Surrogate-model predictions

{"compound": "Sn(100) in contact with KCl(110) (rock salt structure)", "method": "ML-r2SCAN+rVV10", "remark": "this method failed a lab check: a work of adhesion's change between two substrates", "work of separation [J/m²]": 0.3}